Machine-learning estimates (not simulated directly).

- ErCu8GeAu4 in R-3m, (0001) surface: ML-r2SCAN+rVV10 surface energy 1.39 J/m²
- Ca3Zr2Sn3 in Cmcm, (010) surface: ML-r2SCAN meta-GGA work function 2.74 eV
- ScIn$_3$ deposited on GaAs (110): ML-r2SCAN meta-GGA interface energy 0.36 J/m²
- LaLu$_{0.25}$Al$_{0.75}$O$_3$/SrZrO$_3$ heterojunction, coherently strained to (001)-oriented SrTiO$_3$: an ML model of a dielectric-dependent hybrid + spin-orbit coupling (remark: this method failed a lab check) hole barrier from the first layer into the second 0.67 eV
- rhombohedral magnesium platinum phosphide MgPt$_6$P in R-3, rhombohedral: ML-r2SCAN meta-GGA plasma frequency 3.72 eV
- tetragonal silver mercury aluminum selenide AgHg$_2$AlSe$_4$ (001) in I-42m, tetragonal, from the bulk band edges: ML-r2SCAN+rVV10 ionization potential 5.48 eV
- tetragonal barium titanium oxide Ba$_5$Ti$_5$O$_{13}$ in P4/m, tetragonal, Ti and Ba on each other's sites, charge: 0: ML-r2SCAN+U energy to exchange two nearby atoms 4.49 eV
- NbS deposited on SiGe (110): ML-r2SCAN meta-GGA interface energy 0.53 J/m²
- tetragonal praseodymium niobate in I4$_1$/a, tetragonal, O self-interstitial (O$_\text{i}$): ML-r2SCAN with HSE06 band edges (remark: further charges may be stable; 4f levels left out) transition level above valence band (+1/0) 1.00 eV
- monoclinic cesium strontium yttrium arsenide CsSr$_4$YAs$_4$ in P2$_1$/c, monoclinic, Sr-on-Y antisite (Sr$_\text{Y}$), under the most favorable growth conditions for the defect: ML-r2SCAN+rVV10 with HSE06 band edges (remark: further charges may be stable) formation energy with Fermi level in mid gap 0.65 eV
- hexagonal scandium zinc tantalum nitride Sc$_2$ZnTaN$_4$ in P-6m2, hexagonal, neutral N monovacancy (V$_\text{N}$), at the N-rich extreme: ML-r2SCAN meta-GGA formation energy 2.64 eV
- TiTa5C6 in C2/m, (131) surface: ML-RPBE adsorption energy of OH by RPBE -0.61 eV